Machine-learning estimates, not calculations

We ran estimated r2SCAN+rVV10 on Mg(0001) on Li2O(111) (antifluorite structure) (remark: this method failed a lab check: a work of adhesion's change between two substrates) and found that its work of separation is 0.28 J m⁻².
We ran estimated r2SCAN+rVV10 on rhodium (100) with a dihafnium silicide (001) overlayer and found that its work of separation is 5.58 J m⁻².
When LaMg₂ (110) with a vanadium (110) overlayer is calculated with estimated r2SCAN+rVV10, the work of separation is 2.59 J m⁻².
When cubic tantalum nitride (100) with a molybdenum monocarbide (101̄0) overlayer is calculated with estimated r2SCAN+rVV10, the work of separation is 4.58 J m⁻².
We ran estimated r2SCAN+rVV10 on neodymium (0001) with a PtAl (111) overlayer and found that its work of separation is 3.29 J m⁻².
We ran estimated r2SCAN+rVV10 on Cr₅B₃ (001) with a trinickel silicide (100) overlayer and found that its work of separation is 6.06 J m⁻².
When barium cerate (010) with a molybdenum phosphide (101̄0) overlayer is calculated with estimated r2SCAN+rVV10 (remark: this method failed a lab check: work of separation), the work of separation is 1.63 J m⁻².
When Bi₁₂GeO₂₀ (100) with a pentamolybdenum trisilicide (100) overlayer is calculated with estimated r2SCAN+rVV10 (remark: this method failed a lab check: work of separation), the work of separation is 1.56 J m⁻².